Estimated by a model fitted to DFT

monoclinic HfO2, Hf in place of one O atom next to La in place of one Hf atom
functional: ML-estimated HSE06
reaction energy gain for Hf_O(+6) + La_Hf(-1) → Hf_O–La_Hf(+5): 2.08 eV

4H-SiC (P63mc), N on C's site next to Sc on C's site
functional: ML-HSE06
neutral binding energy: 2.44 eV